# Estimates from a network trained on simulations for possibly hypothetical materials

ML-r2SCANh run on monoclinic Na3Ca4(N3)3F8 (C2/m) finished: high-frequency dielectric constant ε_∞ = 2.15